Surrogate-model predictions

Fe(110) on ZrSi2(001) (C49 structure) by surrogate r2SCAN+rVV10 (remark: this method has passed no lab check, and failed one on pairs that react) -> interface separation energy 3.66 J m-2
GeTe (11-20) [R3m] on SrBi₂O₄ (100) [C2/m] by surrogate r2SCAN+rVV10 -> work of separation per unit area 0.34 J m-2
V₂C (110) [Pbcn] on TaSe₃ (001) [P2₁/m] by surrogate r2SCAN+rVV10 -> work of separation per unit area 3.11 J m-2
NdPt₂ (100) [Fd-3m] on Ir (111) [Fm-3m] by surrogate r2SCAN+rVV10 -> work of separation per unit area 3.83 J m-2
Mo₃Si (100) [Pm-3n] on RbAlF₄ (001) [P4/mbm] by surrogate r2SCAN+rVV10 (remark: this method failed a lab check: work of separation) -> work of separation per unit area 0.37 J m-2
ScPd₃ (111) [Pm-3m] on Ta₂Ni (110) [I4/mcm] by surrogate r2SCAN+rVV10 -> work of separation per unit area 4.4 J m-2
HfB₂ (10-11) [P6/mmm] on InTe (100) [Fm-3m] by surrogate r2SCAN+rVV10 -> work of separation per unit area 1.48 J m-2
RbSmO₂ (0001) [R-3m] on PtS (100) [P4₂/mmc] by surrogate r2SCAN+rVV10 -> work of separation per unit area 0.87 J m-2
ScS (100) [Fm-3m] on CsPbBr₃ (010) [Pnma] by surrogate r2SCAN+rVV10 (remark: this method failed a lab check: work of separation) -> work of separation per unit area 0.66 J m-2
Cu₃Au (111) on tugarinovite-type MoO₂ (−101) by surrogate r2SCAN+rVV10 (remark: this method has passed no lab check, and failed one on pairs that react) -> interface separation energy 1.24 J m-2
Pa-3 PtP2(110) on Pm-3m BaSnO3(110) by surrogate r2SCAN+rVV10 -> work of separation per unit area 1.93 J m-2
VTc (100) [Pm-3m] on KAuO₂ (001) [Pmmm] by surrogate r2SCAN+rVV10 (remark: this method failed a lab check: work of separation) -> work of separation per unit area 0.39 J m-2
Sc (0001) on rhombohedral perovskite-type LaAlO₃ (10−14) by surrogate r2SCAN+rVV10 (remark: this method failed a lab check: a work of adhesion's change between two substrates) -> interface separation energy 2.56 J m-2
Sc₅Ge₃ (10-10) [P6₃/mcm] on V₃B₂ (201) [P4/mbm] by surrogate r2SCAN+rVV10 -> work of separation per unit area 3.92 J m-2
RuSi (100) [P2₁3] on MgTa₂O₆ (100) [P4₂/mnm] by surrogate r2SCAN+rVV10 -> work of separation per unit area 0.93 J m-2
Ni (100) [Fm-3m] on ScGe₂ (021) [Cmcm] by surrogate r2SCAN+rVV10 -> work of separation per unit area 3.4 J m-2
BaNb₄O₆ (001) [P4/mmm] on BiCuS₂ (001) [Pnma] by surrogate r2SCAN+rVV10 (remark: this method failed a lab check: work of separation) -> work of separation per unit area 0.95 J m-2
Fe₂B (001) [I4/mcm] on InTaO₄ (110) [P2/c] by surrogate r2SCAN+rVV10 (remark: this method failed a lab check: work of separation) -> work of separation per unit area 1.81 J m-2
WSi₂ (001) [I4/mmm] on Ca₄As₂O (001) [I4/mmm] by surrogate r2SCAN+rVV10 (remark: this method failed a lab check: work of separation) -> work of separation per unit area 1.22 J m-2
ZrN (100) [Fm-3m] on AgScO₂ (0001) [R-3m] by surrogate r2SCAN+rVV10 (remark: this method failed a lab check: work of separation) -> work of separation per unit area 1.5 J m-2
Hf (10-11) [P6₃/mmc] on KI (100) [Fm-3m] by surrogate r2SCAN+rVV10 (remark: this method failed a lab check: work of separation) -> work of separation per unit area 0.5 J m-2
Ni₃Sn₄ (001) [C2/m] on CuCl (110) [F-43m] by surrogate r2SCAN+rVV10 (remark: this method failed a lab check: work of separation) -> work of separation per unit area 0.97 J m-2
P42/nmc Nb4O5(100) on Fm-3m K2SiF6(110) by surrogate r2SCAN+rVV10 (remark: this method failed a lab check: work of separation) -> work of separation per unit area 0.62 J m-2
ZrO₂ (111) [Fm-3m] on YPO₄ (100) [I4₁/amd] by surrogate r2SCAN+rVV10 -> work of separation per unit area 1.26 J m-2
MgS (100) [Fm-3m] on MgTe₂O₅ (001) [Pbcn] by surrogate r2SCAN+rVV10 -> work of separation per unit area 0.25 J m-2
Pm-3m ScRh3(111) on P42/mnm TiO2(110) by surrogate r2SCAN+rVV10 (remark: this method failed a lab check: work of separation) -> work of separation per unit area 1.58 J m-2
ZrTe (10-10) [P-6m2] on Cr (110) [Im-3m] by surrogate r2SCAN+rVV10 -> work of separation per unit area 1.64 J m-2
PrHg (111) [Pm-3m] on ZrRh₃ (100) [Pm-3m] by surrogate r2SCAN+rVV10 -> work of separation per unit area 3.64 J m-2
SnS (100) [Pnma] on V₂O₅ (001) [P2₁/m] by surrogate r2SCAN+rVV10 -> work of separation per unit area 0.48 J m-2
Fe₃Al (100) [Fm-3m] on Pb (100) [Fm-3m] by surrogate r2SCAN+rVV10 -> work of separation per unit area 1.98 J m-2
Pmmn Cu3Al(100) on R-3m YOF(0001) by surrogate r2SCAN+rVV10 (remark: this method failed a lab check: work of separation) -> work of separation per unit area 0.46 J m-2
GaAs (110) [F-43m] on Ca₂SnO₄ (010) [Pbam] by surrogate r2SCAN+rVV10 -> work of separation per unit area 1.55 J m-2